Ti15Zn4Fe5W6 (P4/mmm, tetragonal) by ML-r²SCAN -> single-crystal elastic constant C33 208 GPa
Y2SeHfO6 (R3) by ML-r2SCAN+U -> single-crystal elastic constant C33 111 GPa
Y4ZnFe2Co9B4N6 (Pc, monoclinic) by ML-r²SCAN -> single-crystal elastic constant C33 345 GPa
Ta5Nb3 (P4/mmm, tetragonal) by ML-r²SCAN -> single-crystal elastic constant C33 264 GPa
Sc9Mn3Al5Zn4 (P-3m1) by ML-r²SCAN -> single-crystal elastic constant C33 169 GPa
Ba6CaHfMg8Fe8 (P-3m1, trigonal) by ML-r²SCAN -> single-crystal elastic constant C33 50 GPa
Ca2FeGe2O7 (P-421m, tetragonal) by ML-r2SCAN+U and HSE06 -> single-crystal elastic constant C33 140 GPa
Mn2FeN (C2/m, monoclinic) by ML-r²SCAN -> single-crystal elastic constant C33 261 GPa
Sr2Co(BO3)2 (C2/m, monoclinic) by ML-r2SCAN+U -> single-crystal elastic constant C33 149 GPa
Y6GeTe2S3 (C2/m, monoclinic) by ML-r²SCAN -> single-crystal elastic constant C33 130 GPa
Sr2Si (Pnma) by ML-r²SCAN -> single-crystal elastic constant C33 53 GPa
C12H10MnNb2O6 (C2/c, monoclinic) by ML-r2SCAN+rVV10 -> single-crystal elastic constant C33 39 GPa
CoS(PO4)2 (P1, triclinic) by ML-r2SCAN+U -> single-crystal elastic constant C33 79 GPa
Sr2Ta6O15(SeO3)2 (C2/m, monoclinic) by ML-r²SCAN -> single-crystal elastic constant C33 189 GPa
Sr2InWO6 (P21) by ML-r2SCAN+U -> single-crystal elastic constant C33 239 GPa
Ra2VO2N2H (Pnma, orthorhombic) by ML-r²SCAN -> single-crystal elastic constant C33 110 GPa
In2MnSn3O8 (P-1) by ML-r2SCAN+U -> single-crystal elastic constant C33 164 GPa
Tl4GeC2S (P-6m2, hexagonal) by ML-r²SCAN -> single-crystal elastic constant C33 51 GPa
MgFeRh4In2 (P4/mmm) by ML-r²SCAN -> single-crystal elastic constant C33 258 GPa
BiMgRh2Ga2 (P-3m1, trigonal) by ML-r²SCAN -> single-crystal elastic constant C33 108 GPa
MgCd2Se2S (Cmc21) by ML-r2SCAN+rVV10 -> single-crystal elastic constant C33 85 GPa
ThCu3AsPd2 (P63/mmc, hexagonal) by ML-r²SCAN -> single-crystal elastic constant C33 221 GPa
Sc4SnSbTe2 (P2/m, monoclinic) by ML-r2SCAN+rVV10 -> single-crystal elastic constant C33 107 GPa
Ti2SiIrPt2O12 (Cmmm, orthorhombic) by ML-r²SCAN -> single-crystal elastic constant C33 512 GPa